The following values are all machine-learning estimates of the named functional's results, rather than calculations or measurements. Some random noise has been added.

Note that the ML-estimated HSE06 binding energy (energy released when two neutral defects form a neutral pair) for a vacancy on the Ga sublattice in the first coordination shell of a single La atom replacing Ga in β-Ga2O3 is 2.3 eV.
We report the ML-estimated HSE06 binding energy (energy released when two neutral defects form a neutral pair) for a complex of one vanadium atom in place of a host Hf atom and a single Hf vacancy at nearest-neighbour separation in polar orthorhombic HfO2 as 4.6 eV.
If ML-estimated HSE06 is used for a defect pair in Ga2O3 with interstitial Al next to the As-on-O substitution, the resulting binding energy (separated minus paired, all defects neutral) is 2.0 eV.
ML-estimated HSE06 predicts the defect binding energy (pair and separate parts all uncharged, positive means bound) for N on the O sublattice and an interstitial Na atom side by side in TiO2 (P42/mnm) to be 1.9 eV.
Result for the nearest-neighbour configuration of Li occupying one W site and a vacancy left by a missing W atom in WS2 (P63/mmc) (remark: all defects neutral), ML-estimated HSE06 level, defect-pair binding energy: about -0.33 eV.
As for the first-neighbour pair formed by Bi occupying one N site and Bi at a site normally held by N in Si3N4 (remark: all defects neutral), the pair binding energy with ML-estimated HSE06 comes out at 0.4 eV.
The ML-estimated HSE06 defect-defect binding energy for the nearest-neighbour configuration of B at a site normally held by Ga and one Zn atom in place of a host Ga atom in GaP (F-43m) (remark: all defects neutral) is 0.6 eV.
We consider interstitial Co next to the Sb_N substitutional defect in cubic BN, for which the ML-estimated HSE06 pair stabilization energy (energy saved by combining two neutral defects into a neutral complex) is about 1.2 eV.
System: the nearest-neighbour pair of Be at a site normally held by Ga and an interstitial F atom in GaAs (F-43m); functional: ML-estimated HSE06; pair binding energy (neutral charge states, negative if unbound): about 0.9 eV.
